ML-r2SCAN gives a (100)-oriented LaP4 surface (P2_1/c, #14) (from the bulk band edges) an ionization energy of 3.6 eV.

ML-r2SCAN predicts that In2Cu2Se3S (P1, #1) has a formation enthalpy of -0.6 eV atom⁻¹.

ML-r2SCAN+rVV10 predicts that Ga(NH3)2Br3 (P-1, #2) has an electron effective mass m* of 0.5 mₑ.

ML-RPBE predicts that a (110)-oriented Ag3Bi2Po2 surface (C2/m, #12) has an adsorption energy of atomic hydrogen at the GGA-RPBE level of 0.4 eV.

ML-r2SCAN predicts that a dilute solid solution of calcium in manganese metal (P4_132, #213) has an enthalpy of solution from the pure element of 1.7 eV.

ML-r2SCAN gives amorphous Fe51Co30Ta10Nb9 (remark: a learned potential made the glass) a mass density ρm of 9.5 g/cm³.

ML-r2SCAN+rVV10 with HSE06 band edges predicts that a cubic LaPb3 (110)/antifluorite Li2O (111) Schottky contact (remark: this method failed a lab check) has an n-SBH of 3.3 eV.

ML-r2SCAN with hybrid band edges gives amorphous Si0.8Hf0.2O1.45N0.36 on GaN (remark: a learned potential made the glass; this method failed a lab check) a conduction band offset (Si0.8Hf0.2O1.45N0.36 relative to GaN) of 3.1 eV.

ML-HSE06 predicts that K2H24C25O10 (R3) has an estimated bandgap of 4.9 eV.

ML-r2SCAN+rVV10 gives amorphous C36H32Si26N6 at 2.168 g/cm³ (remark: a learned potential made the glass) a formation energy E_f of 0.0 eV atom⁻¹.

ML-r2SCAN with HSE06's shift predicts that amorphous Zr0.81La0.19O1.27N0.423 (remark: a learned potential made the glass; this method failed a lab check) has an estimated band gap energy by the Tauc method of 3.5 eV.

ML-r2SCAN+rVV10 predicts that La5InTe8 (I-4, #82) has an electron effective mass m* of 0.7 mₑ.